Learned estimates of DFT results for real and hypothetical materials:

Task: estimate the ML-r2SCAN+rVV10 with HSE06 band edges result for a Cu<sub>3</sub>Au(111) coating on Sc<sub>2</sub>Si<sub>2</sub>O<sub>7</sub>(111).
Answer: Schottky barrier Φ<sub>n</sub> 2.3 eV